Values estimated by a neural network for materials that may not exist

Within ML-r²SCAN+rVV10, FrRbNaSb in P-3m1 (remark: without LO-TO splitting) is found to have an ω_max(Γ) of 145 cm⁻¹.

Sn2PtNiNb2 in I-42d was studied in ML-r2SCAN meta-GGA (remark: without LO-TO splitting), where its ω_max(Γ) equals 246 cm⁻¹.

AuCa3Sr in Pm-3m was studied in ML-r2SCAN meta-GGA (remark: without LO-TO splitting), where its ω_max(Γ) equals 193 cm⁻¹.

Al4KO2N3 in P-4m2 was studied in ML-HSE06 hybrid DFT (remark: without LO-TO splitting), where its ω_max(Γ) equals 916 cm⁻¹.

Tb2Se3 in Pnma was studied in ML-r2SCAN meta-GGA (remark: without LO-TO splitting), where its ω_max(Γ) equals 220 cm⁻¹.

VMnCl4 in P-3m1 was studied in ML-r²SCAN+U+rVV10 (remark: without LO-TO splitting), where its ω_max(Γ) equals 308 cm⁻¹.

MnCaSr3O6 in R-3c was studied in ML-r²SCAN+U (remark: without LO-TO splitting), where its ω_max(Γ) equals 592 cm⁻¹.

Within ML-r²SCAN+U, Sn2MnAc4CO12 in P312 (remark: without LO-TO splitting) is found to have an ω_max(Γ) of 962 cm⁻¹.

Within ML-r²SCAN+rVV10, C4H3AgN2O in P21/c (remark: without LO-TO splitting) is found to have an ω_max(Γ) of 3294 cm⁻¹.

Au2MgF8 in P21/c was studied in ML-r²SCAN+U (remark: without LO-TO splitting), where its ω_max(Γ) equals 653 cm⁻¹.

Mg3YAsP2 in Pnma was studied in ML-r²SCAN+rVV10 (remark: without LO-TO splitting), where its ω_max(Γ) equals 389 cm⁻¹.

Within ML-r²SCAN+rVV10, Na2OBrCl3 in Amm2 (remark: without LO-TO splitting) is found to have an ω_max(Γ) of 768 cm⁻¹.